Estimates, from a fitted model

# ML-estimated θ_D [K]; ML-estimated temperature of fusion [kelvins]; ML-estimated thermal conductivity [W/(m K)]; ML-estimated atomic volume [Å³ per atom]; ML-estimated shear modulus [gigapascals]
LaPt0.4Si1.6: 346 1905 10.6 21.8 53
MgY2BaO5: 460 2178 2.37 13.98 73
Rh13Mg2Eu3: 267 1700 19.6 16.87 61
Fe1.16Ni0.84: 382 1462 72 11.70 57
IrEr10Al3: 223 1433 2.36 25.9 34
Te0.2S0.8: 175 495 1.54 25.9 9
DyH3: 428 1400 6.5 9.58 55
AlP12: 364 904 5.5 21.0 22
Na0.88Nb3O0.9N3.1: 472 2207 16.3 11.45 120
EuSiRh: 219 1632 6.8 20.6 29
V0.8Zr0.2: 273 1769 13.5 15.75 30
In2Si6SnSe11: 194 942 0.92 26.2 14
rhombohedral Ir8Mg41 (R-3): 327 1112 21.4 20.0 32
RhCuGe: 325 1256 21.0 13.43 58
MnMg (Pm-3m): 355 1215 19.4 17.50 34
Cu6Mo6H12C4N7: 385 991 6.3 10.11 39
Al6Ti6Dy: 497 1770 19.6 17.40 69
VNbTiHfI: 240 1651 3.40 19.91 42
Si2AlC0.5N0.5: 695 1609 14.8 14.19 80
Al3Sc0.37Hf0.63: 502 1764 47.0 17.24 79
Ni0.52Ti0.48: 301 1524 18.5 13.70 34
orthorhombic Zn3Rb2Te4 (Fddd): 161 1120 0.92 32.7 12
tetragonal Bi4V2Hf (I4/mmm): 162 1189 2.68 24.2 27
Ru4CaP12: 584 1652 7.5 15.18 100
CdLa2MnO6 (R-3): 354 1844 2.19 12.84 51
Al3PdLa: 364 1576 29.3 20.0 49
Sb3Ni: 239 947 21.3 23.1 40
Zn3O: 286 859 13.6 14.13 31
NbK3S4: 201 1138 1.25 29.1 8
EuBa2P2: 207 1625 1.32 33.1 22
Ge0.14TePb0.86: 171 1085 1.29 32.4 23
PtSc2S4: 306 1726 3.57 20.1 35